Approximate values from a learned model for real and hypothetical materials (not calculations)

crystal & space group & functional & remark & result \\
\hline
HfSnSbTe₂Se & P4/nmm, No. 129 & ML-r2SCAN & - & bulk modulus 46.8 GPa \\
amorphous Fe₇₅Al₁₅B₁₀ alloy & - & ML-r2SCAN & a learned potential made the glass & density 6.74 g/cm³ \\
LaSc3Al3Co4Si & P-62m & ML-r2SCAN & - & predicted band gap 0.00 eV \\
Mg₄Sc₆Zn₁₅Ag₂₀ & P2/m, No. 10 & ML-r2SCAN & - & resistivity at 300 K 25.7 μΩ cm \\
Y5Rh2Au & I4/mcm & ML-r2SCAN & - & plasma frequency 2.22 eV \\
Rh7Ir & Fm-3m & ML-r2SCAN & - & predicted band gap 0.00 eV \\
Na₂O(110) with a RuAl(110) overlayer & - & ML-r²SCAN+rVV10 with HSE06 band edges & - & electron barrier 0.48 eV \\
Zn0.375Mg0.625S/ZnS0.3125Te0.6875 on Ge(110) & - & ML-HSE06 with spin–orbit coupling & this method failed a lab check & electron barrier from the first layer into the second 0.03 eV \\